Surrogate-model predictions

{"compound": "MgO", "space_group": "Fm-3m", "system": "C replacing a Mg atom paired with an extra, interstitial Li atom", "method": "estimated HSE06", "binding energy associated with C_Mg(-3) + Li_i(+1) + 2 e⁻ → C_Mg–Li_i(-4) [eV]": 3.15}